ML estimates for possibly hypothetical materials:

* Pr6Pt4Sn3 [I4/mcm]: ML-DFT-r2SCAN optical dielectric constant (real part, 633 nm) 0.9
* BaMgAlSn2 [I-4m2]: ML-DFT-r2SCAN optical dielectric constant (real part, 633 nm) 7.8
* Tm3Y4Ag [No. 123]: ML-DFT-r2SCAN optical dielectric constant (real part, 633 nm) -1.4
* Mo2Si3 [No. 43]: ML-DFT-r2SCAN optical dielectric constant (real part, 633 nm) 17.2